All results below come from a machine-learned surrogate that estimates what the named method would give; none is a calculation or measurement. Some random noise has been added.

Entry for a single W vacancy and the Bi-on-Se substitution on neighbouring sites in bulk 2H-WSe2: estimated HSE06 pairing energy (isolated neutral defects minus neutral pair, positive if bound) = 1.5 eV.
For a pair of adjacent defects in AlAs (F-43m) comprising La substituting for Al and the Al vacancy, the defect-pair binding energy (all species neutral, positive for attraction) expected from estimated HSE06 is about 1.2 eV.
Estimated HSE06 | a complex of one Ni atom in an interstitial position and Pt occupying one La site at nearest-neighbour separation in hexagonal La2O3 | neutral binding energy (referenced to the two isolated neutral defects, positive if pairing is favoured) | 2.1 eV
We report the estimated HSE06 association energy (energy released on pairing, with all species neutral) for the Ta_i defect and As substituting for S in adjacent positions in the bulk 2H-WS2 lattice as about 1.8 eV.
The estimated HSE06 functional places the binding energy (energy released when two neutral defects form a neutral pair) for the nearest-neighbour pair of the Sc_i defect and one Li atom in an interstitial position in rock-salt MgO at 0.55 eV.
If estimated HSE06 is used for the 1NN complex of one Na atom in place of a host Y atom with a vacancy on the O sublattice in Y2O3, the resulting neutral complex binding energy is 6.86 eV.
For the defect binding energy (pair and separate parts all uncharged, positive means bound) for the Se-on-O substitution and substitutional Se on the O site in adjacent positions in the ZrSiO4 (I41/amd) lattice, the estimated HSE06 value is -0.4 eV.
System: a single Fe interstitial with substitutional H on the Sb site as its nearest neighbour in GaSb; functional: estimated HSE06; pair binding strength (energy by which the neutral pair lies below its separate neutral constituents): 2.5 eV.
